ML estimates

Compound; Symmetry; System; Functional; Swap energy ΔE_swap for two nearby atoms [eV]
MnFe6(PO4)8; P1; Mn and P on each other's sites, charge: 0; ML-r2SCAN+U; 1.99
Zn8ON7; Fm-3m; N_O + O_N antisite pair, charge: 0; ML-DFT-r2SCAN; 0.24
K2ZrSe3; C2/m; K and Zr on each other's sites, charge: 0; ML-DFT-r2SCAN; 1.89
W3Nb; I-4; Nb and W on each other's sites, charge: 0; ML-DFT-r2SCAN; -0.04
BaMn2O6; P4_2/mnm; Ba_Mn + Mn_Ba antisite pair, charge: 0; ML-DFT-r2SCAN; 5.04
Ga2MoO6; C2; Mo_Ga + Ga_Mo antisite pair, charge: 0; ML-DFT-r2SCAN; 2.34
Ru2B7; Pbam; B and Ru on each other's sites, charge: 0; ML-DFT-r2SCAN; 4.02
Nb6B5; Ibam; B_Nb + Nb_B antisite pair, charge: 0; ML-DFT-r2SCAN; 8.72
Y8Fe6SnAu4; P-3m1; Fe_Y + Y_Fe antisite pair, charge: 0; ML-DFT-r2SCAN; 2.33
Li9CrN5; P-1; Li_Cr + Cr_Li antisite pair, charge: 0; ML-DFT-r2SCAN; 2.64
Ba2MgWO6; Fm-3m; Mg_W + W_Mg antisite pair, charge: 0; ML-r2SCAN+U; 3.69
HfOS; P213; O and S on each other's sites, charge: 0; ML-DFT-r2SCAN; 2.83
BaIrO3; Cmcm; Ba_Ir + Ir_Ba antisite pair, charge: 0; ML-DFT-r2SCAN; 6.08
TiTaO4; P-1; Ti and Ta on each other's sites, charge: 0; ML-r2SCAN+U; 0.06
Ba3Si2O7; Ima2; Ba_Si + Si_Ba antisite pair, charge: 0; ML-DFT-r2SCAN; 5.53
ScAl9Fe3W; R-3; Sc_W + W_Sc antisite pair, charge: 0; ML-DFT-r2SCAN; 1.43